## niobium phosphide (001)/magnesium(101̄0)
ML-r2SCAN+rVV10 results
work function of the film minus that of the substrate: 0.62 eV

## NaLiPbCl6 (space group P-31c)
ML-r2SCAN+rVV10 shifted to the HSE06 gap results
α_direct at λ = 589 nm: 0.0 per μm

## LaHf₂C₃ (space group I4/mmm)
ML-DFT (r2SCAN) results
magnetic moment per atom: 0.000 μB/atom

## La4HfCo2SnPd4O4 (space group P-43m)
ML-DFT (r2SCAN) results
elastic modulus c11: 174 GPa

## K₃BN₂ (space group C2/c), nitrogen-site silicon (Si(N)), growth conditions most conducive to defect formation
ML-r2SCAN+rVV10 with HSE06 band edges results
remark: further charges may be stable
formation energy in the -1 charge state with the Fermi level at the valence band maximum: 5.05 eV

## CNi₂S₄ (space group P2₁/m), 300 K
ML-DFT (r2SCAN) results
κL: 5.5 W/(m·K)

## KMnPCl6F2 (space group C2/m)
ML-DFT (r2SCAN) results
vibrational free energy at 50 K: 37.7 meV atom⁻¹

## Ca2Y7Mg10Zr14Ag9 (space group P4mm)
ML-DFT (r2SCAN) results
interband part of Im ε(ω) at a photon energy of 5 eV: 4.92